1. ZnxCd1−xSe (x = 0.375)/aluminum phosphide, pseudomorphic on GaAs(001): ML-HSE06 + spin-orbit coupling (remark: this method failed a lab check) valence band offset of Zn0.375Cd0.625Se with respect to AlP 0.1 eV
2. lutetium pyrosilicate (010) (C2/m)/zinc pyrovanadate (021) (C2/m) interface: ML-r2SCAN+rVV10 (remark: this method failed a lab check) work of separation W_sep 1.3 J/m2
3. CaMg2Zn2O5 (P41): ML-hybrid DFT (HSE06) estimated VBM–CBM gap 4.0 eV
4. Na2Ni2Mo3O12 (C2/c): ML-r2SCAN+U bulk modulus K 56 GPa
5. BaLu2O4 (Amm2), F atom occupying an O lattice site: ML-hybrid DFT (HSE06) (remark: further charges may be stable) (+/0) level relative to the valence band maximum 4.5 eV
6. SrLa2F8 (Cm), (001)-oriented surface: ML-DFT (r2SCAN) IP 8.4 eV
7. amorphous (Bi2O3)0.869(ZrO2)0.131: ML-r2SCAN+rVV10 (remark: a learned potential made the glass) Young's modulus 43 GPa
8. amorphous Mg22As24Se54: ML-r2SCAN with HSE06's shift (remark: a learned potential made the glass; this method failed a lab check) estimated Tauc gap 2.0 eV